Surrogate-model predictions for known or invented materials:

| Formula | Symmetry | Functional | Estimated band gap [eV] |
|---|---|---|---|
| K3NaSr4Ag8Sb8 | P-3m1 | ML-HSE06 hybrid DFT | 0.0 |